triclinic Ag3 Al1 Ga1 Sn2 in P-1 / ML-r²SCAN / imaginary dielectric function ε2 (interband only) at 1.5 eV 36.2
paralstonite Ba0.5Ca0.5CO3, interstitial H, in the growth that favours it most / ML-r2SCAN with HSE06 band edges (remark: further charges may be stable) / formation energy (charge -1, Fermi level at VBM) 5.32 eV